Calculated results with some random noise added

1. 4H-SiC (P63mc), C on Si's site next to C on Si's site: approximate HSE06 thermodynamic charge transition level (+2/+1) from the valence band 0.59 eV
2. monoclinic HfO2, complex of substitutional Si on the Hf site and W substituting for Hf at nearest-neighbour separation: approximate HSE06 (remark: some electrons of Si_Hf–W_Hf(-3) may be the host's own; some electrons of Si_Hf(-2) may be the host's own) charge-conserving binding energy for Si_Hf(-2) + W_Hf(-1) → Si_Hf–W_Hf(-3) -0.48 eV